Machine-learning estimates, not calculations

| Formula | Space group | System | Functional | Remark | Result |
|---|---|---|---|---|---|
| diamond cubic Si | Fd-3m | complex of substitutional Pd on the Si sublattice and a Cu atom at an interstitial site | ML-HSE06 | shallow levels aren't counted | transition level above valence band (0/-1) 0.85 eV |
| bulk 2H-WSe2 | - | Fe_i, q = +3 | estimated HSE06 | - | diffusion barrier 1.12 eV |
| monoclinic HfO2 | - | F_O-Mn_i pair | ML-estimated HSE06 | - | binding energy of the neutral pair 1.62 eV |
| β-Ga2O3 | - | nearest-neighbor pair of a S_O substitution and Mo substituting for Ga | surrogate HSE06 | - | complex binding energy for total charge 0 0.06 eV |
| α-CaF2 | - | complex of a vacancy on the Ca sublattice and Li occupying one Ca site at nearest-neighbour separation | estimated HSE06 | shallow levels aren't counted | CBM-referenced depth of ε(-2/-3) 6.85 eV |
| zinc-blende CdTe | - | W_int(+3) | ML-estimated r2SCAN | - | migration enthalpy 1.19 eV |
| anatase TiO2 | - | Ga on Ti's site next to Ge on Ti's site | estimated HSE06 | shallow levels aren't counted | 0/-1 thermodynamic level (from VBM) 0.77 eV |
| 3C-SiC | - | substitutional Mg on the Si sublattice diffusing with a Si vacancy in charge state -1 | ML-predicted HSE06 | - | migration barrier 4.89 eV |
| zircon, ZrSiO4 | - | C on Si's site next to Li on Si's site | ML-HSE06 | shallow levels aren't counted | -1/-2 charge-state transition energy above the VBM 2.39 eV |
| zinc-blende gallium phosphide | F-43m | interstitial vanadium diffusion, q = 0 | surrogate HSE06 hybrid DFT | - | migration barrier 1.18 eV |
| CuAu-I ordered InGaAs2 | P-4m2 | Al atom occupying a Ga site paired with a missing Ga atom, an ordered alloy | estimated HSE06 | - | binding energy at E_F = the conduction band's bottom -0.01 eV |
| bulk 2H-WS2 | - | nearest-neighbour pair of Nb at a site normally held by W and a single Hf atom replacing W | surrogate HSE06 | - | binding energy (positive if they attract) (Hf_W(0) + Nb_W(-1) → Hf_W–Nb_W(-1)) -0.05 eV |
| rock-salt MgO | - | Be-on-Mg substitution in the first coordination shell of Sc on the Mg sublattice | ML-HSE06 | - | binding energy when E_F lies at the valence band's top -0.16 eV |
| diamond | - | 1NN complex of an extra N atom between lattice sites with substitutional P on the C site | surrogate HSE06 | - | binding energy of the 0 complex 1.84 eV |
| garnet Y3Al5O12 | - | Nb in interstitial configuration, q = +5 | estimated HSE06 | - | migration barrier 1.73 eV |
| α-quartz SiO2 | - | Cu_i-K_i complex | ML-HSE06 | - | binding energy in the neutral charge state 4.17 eV |
| litharge-type SnO | - | substitutional Ga on the O sublattice paired with Ti substituting for Sn | surrogate HSE06 | shallow levels aren't counted | thermodynamic charge transition level (+1/-1) from the valence band 0.57 eV |
| germanium | - | interstitial F next to interstitial Li | ML-HSE06 | - | binding energy with the Fermi level at mid-gap 0.55 eV |
| zinc-blende SiGe | F-43m | nearest-neighbour configuration of the Sn-on-Ge substitution and In substituting for Ge, an ordered alloy | ML-estimated HSE06 | - | charge-neutral pair binding energy -0.02 eV |
| α-Al2O3 | - | -1 state of N in interstitial configuration | ML-estimated r2SCAN | - | migration energy 1.86 eV |
| cuprite Cu2O | - | Fe_i, q = +3 | ML-estimated r2SCAN | - | activation energy for migration 0.62 eV |
| quartz-type GeO2 | - | +4 state of C interstitial | ML-estimated r2SCAN | - | migration barrier 1.2 eV |
| hexagonal La2O3 | - | first-neighbour pair formed by one Ga atom in place of a host La atom and a single Cl atom replacing O | ML-HSE06 | shallow levels aren't counted | +1/-1 level relative to the VBM 4.3 eV |
| LaAlO3 | R-3c | -1 state of the N interstitial, rhombohedral | ML-HSE06 | - | migration barrier 1.52 eV |
| monoclinic ZrO2 | - | complex of the oxygen vacancy and a F_i interstitial | estimated HSE06 | shallow levels aren't counted | energy of the 0/-1 transition below the conduction band bottom 0.83 eV |
| zinc-blende GaAs | - | O_As-Y_Ga complex | surrogate HSE06 | shallow levels aren't counted | distance of the +1/-1 level below the conduction band 0.46 eV |
| cubic BN | - | strontium at a boron site beside calcium at a boron site | ML-HSE06 | shallow levels aren't counted | ε(+2/+1) above the valence band maximum 0.35 eV |
| wurtzite AlN | - | C on the Al sublattice as a nearest neighbour of the O-on-N substitution | estimated HSE06 | shallow levels aren't counted | thermodynamic 0/-2 level above the valence band 4.45 eV |
| ZnSe | F-43m | P on the Se site paired with a Se vacancy, q = +1, zinc-blende | ML-estimated r2SCAN | - | kinetic barrier to long-range diffusion 1.67 eV |
| zinc-blende GaSb | - | complex of Si on the Sb site and W at a Ga site | ML-HSE06 | shallow levels aren't counted | 0/-1 level relative to the VBM 0.75 eV |
| HfZrO4 | Pc | Sc occupying one Hf site and K at a site normally held by Hf side by side, an ordered alloy | estimated HSE06 | - | binding energy at E_F = the conduction band's bottom -0.34 eV |
| zinc-blende InP | - | Ge on In's site next to Si on In's site | ML-predicted HSE06 | - | binding energy for all-neutral constituents -0.34 eV |